Properties predicted by machine learning (not simulated directly).

Calculations on a neutral Pd vacancy in TbPd3Mg2 (space group Cmmm) (Pd-rich) with ML-r2SCAN yield a ΔE_f of 1.67 eV.
With ML-r2SCAN, we obtain for Y₂O₂(CN₂) (space group P6₃/mmc) an optical dielectric constant of 3.77.
With ML-r2SCAN, we obtain for amorphous Si39Al33Mg19Y9 oxynitride with 20% N (remark: a learned potential made the glass) an energy of formation of -2.66 eV atom⁻¹.
With an ML model of a dielectric-dependent hybrid+SOC, we obtain for the LaSc₀.₇₅Al₀.₂₅O₃/YLuO₃ interface on SrZr₀.₅Sn₀.₅O₃(001) (remark: this method failed a lab check) a band offset CBM(YLuO₃) − CBM(LaAl₀.₂₅Sc₀.₇₅O₃) of 0.38 eV.
With ML-HSE06 on a learned potential's paths, we obtain for O migration by the vacancy mechanism in Mg2ZrO4 (space group P4122) (charge: -2, path: the easiest) a migration energy of 0.86 eV.
Calculations on Ca₂LaNbN₄ (space group Pmn2₁) with ML-r2SCAN yield a m_h* of 2.17 m₀.
Calculations on a-As₃₈Sb₃₆Te₂₆ with ML-r2SCAN+rVV10 (remark: a learned potential made the glass) yield a formation energy E_f of 0.09 eV atom⁻¹.
With ML-r2SCAN+rVV10 with HSE06 band edges, we obtain for Pd(111) on Si3N4(0001) (α-silicon nitride structure) a barrier height Φ_Bn of 4.38 eV.
Calculations on Ti₂Os (space group P3̄m1) with ML-r2SCAN yield a ΔH_f of -0.53 eV atom⁻¹.
With ML-r2SCAN+rVV10 with HSE06 band edges, we obtain for a LaRu₂(100) (Fd3̄m) contact on XeF₃(101̄) (P2₁/c) (remark: this method failed a lab check) a barrier height Φ_Bn of 1.22 eV.
Calculations on Li₈Zr₉Ag₄O₂₄ (space group P2₁/c) with ML-r2SCAN yield a m_h* of 4.2 m₀.
With ML-r2SCAN+rVV10, we obtain for a-Ge₁₀S₇₉Te₁₁ (remark: a learned potential made the glass) a Young's modulus of elasticity of 12.0 GPa.
With ML-r2SCAN, we obtain for Li2Al2Ga5Fe6 (space group Imma) a compression modulus of 104 GPa.
Calculations on Li₄BiMnO₆ (space group C2/m) with ML-r2SCAN+U yield an effective mass of electrons of 1.18 m₀.
With ML-r2SCAN, we obtain for a S vacancy defect (VS) in WS₂ (space group P6₃/mmc) (remark: further charges may be stable) a transition level ε(0/-1) measured from the VBM of 1.16 eV.
With ML-r2SCAN, we obtain for the (10-11) surface of IrRuB2 (space group P-6m2) a surface energy γ of 2.46 J m⁻².